Formula  Symmetry  Theory  Interband imaginary permittivity ε″ at 1.25 eV
AuAgGa2  P4/mmm  ML-r2SCAN  37
Ba3Cu4Si4  Immm  ML-r2SCAN  18
SmYIrGa  Amm2  ML-r2SCAN  31
Pd2PtZn  R-3m  ML-r2SCAN  28
Sr8Ga4Ni10Pt  Amm2  ML-r2SCAN  22
Ni3Te4IrPd2Ru  P4mm  ML-r2SCAN  33
Y4Mo3Pd2W  P-3m1  ML-r2SCAN  37
PtAuGa  Imm2  ML-r2SCAN  28
Nb5Re2Os  I4/mmm  ML-r2SCAN  38
BaCuSnAs  P4/nmm  ML-r²SCAN+rVV10  8
ScGeCuSi2  I-4m2  ML-r2SCAN  37
CaSc4In5  P4/mmm  ML-r2SCAN  28
Pt7MgSb2Ge2  I4/mmm  ML-r2SCAN  35
CaRuB2  P4/nmm  ML-r2SCAN  14
Rh2Cu3Pt3  Pmmm  ML-r2SCAN  49
CaZr2AgAu2Al3  Amm2  ML-r2SCAN  32
Sc2Zr6N7  Pm  ML-r2SCAN  23
Tm2ReN6  Pbam  ML-r2SCAN  8
Hf2Ga3B3Ru2  Cmm2  ML-r2SCAN  25
TaNiCuAl  F-43m  ML-r2SCAN  25
MoAu2AgSi  P4/nmm  ML-r2SCAN  31
La2Sc2CuSi6Au  Fmmm  ML-r2SCAN  23
Ba2ScAu3As4  P-4m2  ML-r2SCAN  10
La4Pd2Sn5  C2/m  ML-r2SCAN  24